Estimates for ideal, clean interfaces

* ε-GaSe(0001)/cubic AgCl(100): estimated r²SCAN+rVV10 work of separation 0.35 J/m^2
* bcc Mo(110)/tetragonal NbTe₄(100): estimated r²SCAN+rVV10 work of separation 2.07 J/m^2
* monoclinic TaSe₃(001)/cubic LaSb(100): estimated r²SCAN+rVV10 work of separation 0.72 J/m^2
* hexagonal Pt₂Si₃(0001)/tetragonal YSi₂(001): estimated r²SCAN+rVV10 work of separation 2.5 J/m^2
* Zr(0001)/NiGe(011) stack: estimated r²SCAN+rVV10 (remark: this method has passed no lab check, and failed one on pairs that react) work of separation 3.75 J/m^2
* hexagonal NbSe₂(0001)/orthorhombic CaH₂(001): estimated r²SCAN+rVV10 (remark: this method failed a lab check: work of separation) work of separation 0.79 J/m^2
* cubic CdF₂(110)/cubic BaO(100): estimated r²SCAN+rVV10 work of separation 0.92 J/m^2
* rock-salt NdSb(100)/monoclinic TaTe₂(20-1): estimated r²SCAN+rVV10 work of separation 0.67 J/m^2
* P3121 AlPO4(0001) on R-3m RbLaSe2(10-14): estimated r²SCAN+rVV10 work of separation 1.24 J/m^2
* cubic Cu₃VS₄(100)/cubic ZnS(100): estimated r²SCAN+rVV10 work of separation 0.93 J/m^2
* D03 LaMg₃(111)/rock-salt KF(100): estimated r²SCAN+rVV10 (remark: this method failed a lab check: work of separation) work of separation 0.48 J/m^2
* tetragonal CuGaSe₂(110)/rhombohedral BiFeO₃(11-20): estimated r²SCAN+rVV10 work of separation 1.22 J/m^2
* Hf(0001)/Sc₂Si₂O₇(110) stack: estimated r²SCAN+rVV10 (remark: this method failed a lab check: a work of adhesion's change between two substrates) work of separation 1.56 J/m^2
* Pm-3m Cu3Au(111) on Pn-3m SiC2N4(111): estimated r²SCAN+rVV10 (remark: this method failed a lab check: work of separation) work of separation 1.18 J/m^2
* CsCl-type NdCd(111)/cubic MgAu(100): estimated r²SCAN+rVV10 work of separation 2.24 J/m^2
* Pm-3m SrMg(110) on R-3m RbTmS2(10-14): estimated r²SCAN+rVV10 (remark: this method failed a lab check: work of separation) work of separation 1.05 J/m^2
* tetragonal Cu₂HgSiTe₄(001)/rhombohedral KLaS₂(10-14): estimated r²SCAN+rVV10 work of separation 0.59 J/m^2
* C2/m As2Te3(001) on Pm-3m SrMnO3(100): estimated r²SCAN+rVV10 work of separation 0.95 J/m^2
* I4/m Nb5Se4(100) on Pm-3m ScAl3(110): estimated r²SCAN+rVV10 work of separation 1.25 J/m^2
* P63/mmc ZrNi3(10-10) on I4/mmm Ba2ZnN2(001): estimated r²SCAN+rVV10 (remark: this method failed a lab check: work of separation) work of separation 2.43 J/m^2
* ε-GaSe(0001)/cubic PbTe(100): estimated r²SCAN+rVV10 work of separation 0.27 J/m^2
* Tl(0001)/Li-terminated LiAlO₂(101) stack: estimated r²SCAN+rVV10 (remark: this method failed a lab check: a work of adhesion's change between two substrates) work of separation 0.37 J/m^2
* K(110) on Al2O3(100) (β-gallia structure): estimated r²SCAN+rVV10 (remark: this method failed a lab check: a work of adhesion's change between two substrates) work of separation 0.42 J/m^2
* Pm-3m BaNbO3(110) on C2/m Nb6C5(021): estimated r²SCAN+rVV10 work of separation 1.74 J/m^2